# Predictions of a model fitted to DFT for materials that may not exist (not simulated directly)

formula & space group & functional & remark & result \\
\hline
amorphous La89Ca11 oxide & - & ML-r2SCAN+rVV10 & a learned potential made the glass & mean coordination of the cations 6.04 \\
La2MnNiPd2W & Pm & ML-r2SCAN meta-GGA & - & unscreened plasma energy of free electrons 2.48 eV \\